ML estimates for materials that may not exist (not simulated directly).

| crystal | space group | functional | result |
|---|---|---|---|
| Hg2SrCs2S4 | C2/m, No. 12 | ML-r²SCAN+rVV10 | effective mass of holes 1.4 m0 |
| V4EuKO12 | P21/c, No. 14 | ML-DFT-r2SCAN | effective mass of holes 19 m0 |
| Sn2ZnSe4 | C2, No. 5 | ML-r²SCAN+rVV10 | effective mass of holes 0.5 m0 |
| Mg3Ge2O6(OH)2·2H2O | Cc, No. 9 | ML-DFT-r2SCAN | effective mass of holes 11 m0 |
| Zn2Tl3CsB4O10 | P-1, No. 2 | ML-DFT-r2SCAN | effective mass of holes 5 m0 |
| CrSc2Rb3Te6 | P-1, No. 2 | ML-DFT-r2SCAN | effective mass of holes 0.6 m0 |
| MgK3Cs3Br8 | P21/m, No. 11 | ML-r²SCAN+rVV10 | effective mass of holes 6 m0 |
| Ca3Ga2Ti4O14 | C2 | ML-DFT-r2SCAN | effective mass of holes 6 m0 |
| C6H7ClO4S | P212121 | ML-r²SCAN+rVV10 | effective mass of holes 10 m0 |
| KH3S2 | P-1, No. 2 | ML-r²SCAN+rVV10 | effective mass of holes 5 m0 |
| Sc2OSeS | C2/m, No. 12 | ML-r²SCAN+rVV10 | effective mass of holes 0.7 m0 |
| YLa3N4 | P-1, No. 2 | ML-DFT-r2SCAN | effective mass of holes 0.7 m0 |
| CsLa6HO4Cl2·2H2O | P21/c, No. 14 | ML-r²SCAN+rVV10 | effective mass of holes 4 m0 |
| Ac8P4H8Br3F | P-1, No. 2 | ML-DFT-r2SCAN | effective mass of holes 1.9 m0 |
| V3Gd4O12 | Ama2, No. 40 | ML-r²SCAN+U | effective mass of holes 12 m0 |
| Li3InO3 | P-31c | ML-DFT-r2SCAN | effective mass of holes 3.2 m0 |
| RuIrBaO6 | Pmn21, No. 31 | ML-DFT-r2SCAN | effective mass of holes 4 m0 |
| Ni2ZnMgSe4 | P-421c, No. 114 | ML-HSE06 with spin-orbit coupling where it matters, averaged at 300 K, over all directions | ⟨m_h*⟩ (HSE06) 1.3 m0 |
| Ag2Se2O7 | P-1 | ML-DFT-r2SCAN | effective mass of holes 6 m0 |
| YS2H | P21/m, No. 11 | ML-DFT-r2SCAN | effective mass of holes 0.8 m0 |
| GaScN2 | Pna21 | ML-HSE06 with spin-orbit coupling where it matters, averaged at 300 K, over all directions | ⟨m_h*⟩ (HSE06) 1.6 m0 |
| Rb4CdPbCl8 | Pbam | ML-r²SCAN+rVV10 | effective mass of holes 2.4 m0 |
| AgCdTlNaCs3Cl10 | Pm, No. 6 | ML-r²SCAN+rVV10 | effective mass of holes 1.4 m0 |
| HgVO5N | Pna21, No. 33 | ML-DFT-r2SCAN | effective mass of holes 4 m0 |